Estimated by a model fitted to DFT

| crystal | system | method | binding energy (positive if they attract) (B_Al(0) + Re_Al(0) → B_Al–Re_Al(0)) [eV] |
|---|---|---|---|
| 2H-aluminum nitride | B-Re pair (B_{Al}–Re_{Al}) | surrogate HSE06 | 0.33 |